Neural-network predictions for materials that may not exist (not first-principles results).

ML-r²SCAN with HSE06 band edges gives a V3Ir/InGaAs2(001) stack (remark: this method failed a lab check) an electron barrier of 0.0 eV. ML-r²SCAN with HSE06 band edges gives a Ru2B3/GaSb(001) stack (remark: this method failed a lab check) an electron barrier of 0.3 eV. ML-r²SCAN with HSE06 band edges gives a Mo2N/ZnO(0001) stack (remark: this method failed a lab check) an electron barrier of -0.2 eV. ML-r²SCAN with HSE06 band edges predicts that HfRu on In2AsP(001) (remark: this method failed a lab check) has an electron barrier of -0.1 eV.